| Compound | Space group | Case | Method | Remark | Result |
|---|---|---|---|---|---|
| cubic GaP (110) covered by tetragonal CsAgO (110) | - | - | ML-r2SCAN+rVV10 with HSE06 band edges | - | valence band offset of the film with respect to the substrate 0.62 eV |
| SiC (silicon carbide) | F-43m | Al atom occupying a C lattice site | ML-HSE06 | further charges may be stable | transition level ε(+1/0) measured from the VBM 1.35 eV |